Estimates for ideal, clean interfaces

formula	functional	work of separation [J/m^2]
cubic SrHg(100) covered by orthorhombic MoP2(010)	ML-predicted r²SCAN+rVV10	2.04
hexagonal WSe2(0001) covered by cubic CdTe(110)	ML-predicted r²SCAN+rVV10	0.21